ML estimates for possibly hypothetical materials (not calculations):

Within ML-r2SCAN, In2HoO6 in P21/c, no. 14 (at a temperature of 300 K) is found to have a median group velocity v_g of the heat carriers of 2.35 km s⁻¹.